Learned estimates of DFT results for possibly hypothetical materials (not simulated directly)

We ran ML-r²SCAN+rVV10 on Fm-3m Co2MnSi(111) on R3m Sb2TeSe2(0001) (remark: this method failed a lab check) and found that its work of separation is 1.99 J/m².

When Se0.55Ge0.28Rh0.08Te0.05Si0.04 glass is calculated with ML-r²SCAN+D3 (remark: a learned potential made the glass), the predicted gap without tail states is 1.54 eV.

We ran ML-HSE06 on a F_i center in orthorhombic NH4RbF2 [Pnma] (remark: further charges may be stable) and found that its transition level above valence band (0/-1) is 2.81 eV.

We ran ML-r²SCAN+U on monoclinic BaGe2Mg2O7 [C2/c] (remark: without LO-TO splitting) and found that its highest zone-center phonon is 871 cm-1.

We ran ML-PBEsol on rhombohedral Co3YH2 [R-3m] and found that its shear modulus is 60 GPa.

We ran ML-r2SCAN on trigonal BiAlZr6Na [P-3] and found that its plasma frequency is 2.27 eV.

We ran ML-r²SCAN+rVV10 on Pt(001)/Mo-terminated MoB2(0001) (rhombohedral MoB2 type) (remark: this method failed a lab check) and found that its work of separation is 5.76 J/m².

When cubic ZnRuMnNb [F-43m] is calculated with ML-r2SCAN, the plasma frequency is 3.45 eV.

We ran ML-r²SCAN with HSE06 band edges on Cr on Ga's site in Ga3AlAs4 [P-43m] (remark: further charges may be stable) and found that its transition level above valence band (0/-1) is 0.86 eV.

We ran ML-r2SCAN on monoclinic ScBaGe4 [Cc] and found that its formation energy is -0.50 eV/atom.

We ran ML-r2SCAN on tetragonal V3AgPd4 [P4/mmm] and found that its plasma frequency is 3.02 eV.

We ran ML-r2SCAN on a V_Zn[0] center in monoclinic ZnAs2 (Zn-rich regime) and found that its formation energy is 1.98 eV.

We ran ML-PBEsol+U on triclinic W2Cu5U3O20 [P-1] and found that its static dielectric constant is 16.1.

We ran ML-r²SCAN+rVV10 on cubic TaCs3Te4 [I-43m] and found that its shear modulus is 4.74 GPa.

When triclinic CuGa6Ge3O14 [P-1] is calculated with ML-r²SCAN+U, the electron effective mass is 0.63 m_e.

When Tb2Mg5Al3Ag3W3 [Cmm2] is calculated with ML-r2SCAN, the resistivity at 300 K is 41.1 μΩ cm.

When monoclinic ordered KBa1.5Ca0.5Pu2O9 [C2/m] is calculated with ML-r²SCAN+U, the bulk modulus is 86 GPa.

We ran ML-RPBE on the (130) surface of Sr2PdGa5 [Cmcm] and found that its adsorption energy of CO by RPBE is -0.64 eV.

We ran ML-HSE06 on a (100) slab of monoclinic TaTlO3 [Pm] (from the bulk band edges) and found that its ionization potential is 5.53 eV.

We ran ML-r²SCAN+U on monoclinic MnNbMg2O6 [C2] and found that its hole mass is 4.1 m_e.

When a V_As center in monoclinic In2Sr2As3 [C2/m] is calculated with ML-r²SCAN with HSE06 band edges (remark: further charges may be stable), the transition level above valence band (0/-1) is 0.55 eV.

We ran ML-r²SCAN+rVV10 on triclinic C8H20NiO8 [P-1] and found that its hole mass is 13.6 m_e.

When Nb6Al3Mo9N10 [P-42m] is calculated with ML-r2SCAN, the shear modulus is 161 GPa.

When orthorhombic ZnRhCa [Pnma] is calculated with ML-r2SCAN, the mean linear thermal expansion at 300 K is 13.6 ppm/K.

When K(110) on LiF(001) (rock salt structure) is calculated with ML-r²SCAN+rVV10 with HSE06 band edges, the electron barrier is 4.22 eV.

When tetragonal CdCaTe2 [P-4m2] is calculated with ML-HSE06, the predicted band gap is 2.48 eV.

We ran ML-r²SCAN+rVV10 on rhombohedral SrPbNa2Br6 [R3] and found that its formation energy is -1.73 eV/atom.

We ran ML-r2SCAN on Pb3Sn/SiO2 (remark: a learned potential made the glass) and found that its unrelaxed work of separation is 0.04 J/m².

When SrMg(100) covered by HgCdTe2(100) [zincblende (110)] is calculated with ML-r²SCAN+rVV10 (remark: this method failed a lab check), the work of separation is 1.59 J/m².

We ran ML-r2SCAN on trigonal YPbSrO6 [P-31c] (remark: without LO-TO splitting) and found that its highest zone-center phonon is 642 cm-1.

When orthorhombic Ti2ZrSi6N6O9 [Cmcm] is calculated with ML-HSE06, the predicted band gap is 3.14 eV.

We ran ML-r2SCAN on the (010) surface of Y2MoP [Cmcm] and found that its work function is 3.14 eV.